1. ZnAl2O4 (001) (spinel type) covered by Al (001): ML-r²SCAN+rVV10 with HSE06 band edges electron barrier height 1.58 eV